Surrogate-model predictions

* cubic YAg(100) covered by hexagonal AuSn(0001): surrogate r2SCAN+rVV10 W_sep 3.54 J m-2
* film of palladium(111) on diniobium carbide (01−12) (anti-CdI2 type): surrogate r2SCAN+rVV10 (remark: this method has passed no lab check, and failed one on pairs that react) W_sep 4.09 J m-2